Within ML-r2SCAN+rVV10 with HSE06 band edges, a Cu atom occupying a Cd lattice site in SnCdAg2Se2S2 [#42] (growth conditions most conducive to defect formation) (remark: further charges may be stable) is found to have a midgap formation energy of 0.5 eV.
H in an interstitial position in ZnMgSiO4 [#91] was studied in an ML model of the study of a defect (r2SCAN, against HSE06's band edges) (remark: further charges may be stable), where its mid-gap defect formation energy in the most favourable chemical-potential limit equals 1.4 eV.
Within ML-r2SCAN+rVV10 with HSE06 band edges, a Mg vacancy in BeMg4Se5 [#82] (growth conditions most conducive to defect formation) (remark: further charges may be stable) is found to have a midgap formation energy of 1.4 eV.
Within ML-r2SCAN+rVV10 with HSE06 band edges, a F vacancy in GaIn2F5 [#15] (growth conditions most conducive to defect formation) (remark: further charges may be stable) is found to have a midgap formation energy of 0.9 eV.
A native Te interstitial in Hg2Zn6Tl2Te8Se3 [#12] (growth conditions most conducive to defect formation) was studied in ML-r2SCAN with HSE06 band edges (remark: further charges may be stable), where its midgap formation energy equals 1.5 eV.
Within ML-r2SCAN with HSE06 band edges, a vanadium atom occupying a Hf lattice site in SnHfO4 [#65] (growth conditions most conducive to defect formation) (remark: further charges may be stable) is found to have a midgap formation energy of 0.8 eV.
Within an ML model of the study of a defect (r2SCAN, against HSE06's band edges, with one trapped carrier's self-interaction removed), a Ge vacancy in HfBaGe2O7 [#5] (remark: further charges may be stable) is found to have a mid-gap defect formation energy in the most favourable chemical-potential limit of 5.3 eV.
Ge vacancy in Ca16Mn2Ge3As2P6 [P-1] (in the growth that favours it most) was studied in ML-r2SCAN with HSE06 band edges (remark: further charges may be stable), where its midgap formation energy equals 1.2 eV.